strontium zirconate/potassium tantalate heterostructure (substrate: BiScO3(001))
functional: an ML model of a dielectric-dependent hybrid + spin-orbit coupling
remark: this method failed a lab check
conduction band offset Ec(KTaO3) − Ec(SrZrO3): -1.86 eV

Ba2PO3N [I4mm], (114) surface
functional: ML-r2SCAN
ionization potential (IP): 3.51 eV

hexagonal CaPd3Au2 [P6/mmm, No. 191]
functional: ML-r2SCAN
Drude plasma frequency: 4.50 eV

silicon(100) with a ScGa2 overlayer, with H segregated at the interface
functional: ML-r2SCAN
interfacial energy per unit area (γ_int): 0.73 J/m²

tetragonal Cr5B3(101) on tetragonal Sr3Ti2O7(001)
functional: ML-r²SCAN+rVV10
remark: this method failed a lab check
work of separation: 1.61 J/m²

Y in Ti at 650 K
functional: ML-r2SCAN
ΔG_seg at grain boundaries: -0.26 eV

ZnP6ON10 [C2/m]
functional: ML-r²SCAN+rVV10
mh*: 2.20 m_0

amorphous Si69La31 oxynitride with 22% N
functional: ML-r2SCAN
remark: a learned potential made the glass
ΔEf: -2.73 eV per atom

Cmcm BaPdS2(110) on R-3 SbI3(01-12)
functional: ML-r²SCAN+rVV10 with HSE06 band edges
valence band offset Ev(BaPdS2) − Ev(SbI3): 0.87 eV

Fdd2 Au2O3(110) on Pm-3m CsCl(100)
functional: ML-r²SCAN+rVV10 with HSE06 band edges
valence band offset Ev(Au2O3) − Ev(CsCl): 1.19 eV

orthorhombic NiW2O7 [Pnma, No. 62]
functional: ML-r2SCAN
isotopically pure average lattice thermal conductivity at 300 K (r2SCAN, BTE): 5.9 W/mK

lead titanate/lanthanum gallate heterostructure (substrate: LSAT(001))
functional: an ML model of a dielectric-dependent hybrid + spin-orbit coupling
remark: this method failed a lab check
valence band offset Ev(PbTiO3) − Ev(LaGaO3): 1.42 eV